Learned estimates of DFT results (not calculations)

Crystal; Symmetry; System; Theory; Remark; Result
RbNiP3Se9; No. 146; -; ML-r²SCAN+U; -; E_f -0.31 eV atom⁻¹
ZrTa2B4Bi2; No. 71; -; ML-DFT-r2SCAN; -; K0 69 GPa
MgZnSiO4; No. 35; -; ML-DFT-HSE06; -; predicted band gap Eg 4.94 eV
Pm-3m HoMg(110) on I4/mcm W2B(001); -; -; ML-r²SCAN+rVV10; this method failed a lab check; work of separation (WoS) 3.60 J/m2
LaGd5Al6O18; No. 150; V_La defect; ML-r²SCAN with HSE06 band edges; further charges may be stable; (0/−1) defect level above the top of the valence band 0.91 eV
Ni24H26Cl2CoN4O16; No. 2; -; ML-r²SCAN+rVV10; -; K0 74 GPa
Co6NiGe4Pd2Pt7; P-6m2; -; ML-DFT-r2SCAN; -; E_f -0.18 eV atom⁻¹
FeTa7N8; No. 123; neutral V_N defect, N-rich conditions; ML-DFT-r2SCAN; -; formation enthalpy 0.54 eV